Crystal  Symmetry  Theory  G-modulus [GPa]
Ir₆PdCr  P4/mmm, no. 123  ML-r2SCAN meta-GGA  187
Ba8Fe8O23  I4/mmm  ML-r2SCAN meta-GGA  73
HfZr2GeHg4  P4/mmm  ML-DFT (PBEsol)  37.6
CaOHF  Pnma, no. 62  ML-r2SCAN meta-GGA  28.9
BaTcO3  Pnma  ML-r2SCAN meta-GGA  71
PtTl₂I₄  P4/mmm, no. 123  ML-r2SCAN+rVV10  8.0
ZnAg₂Sc  P6₃/mmc, no. 194  ML-r2SCAN meta-GGA  31.5
Ti13O15  P-1  ML-r2SCAN+U  108
Mn4Ag2CuAl  Pnnm  ML-r2SCAN meta-GGA  42.7
SnLa₂S₅  Pbam, no. 55  ML-r2SCAN meta-GGA  38.6
Mn₄V₅C₂  I4/mmm, no. 139  ML-r2SCAN meta-GGA  112
FeTi₆C₇  R3̄, no. 148  ML-r2SCAN meta-GGA  190